Estimates for ideal, clean interfaces

formula	method	remark	separation work [J m-2]
Im3̄m V(110) on Cmcm TiSi₂(001)	surrogate r2SCAN+rVV10	-	4.22
P4₂/mnm RuO₂(100) on Pnnm RuSb₂(110)	surrogate r2SCAN+rVV10	this method failed a lab check: work of separation	1.9